Estimated by a model fitted to DFT

Compound	Theory	Work per unit area to separate the interface into two free surfaces [J m-2]
hexagonal Sr3GaN3(0001) on wurtz-kesterite Ag2ZnSiS4(010)	ML-predicted r2SCAN+rVV10	0.9
tetragonal SrGa4(112) on rock-salt NdS(100)	ML-predicted r2SCAN+rVV10	1.1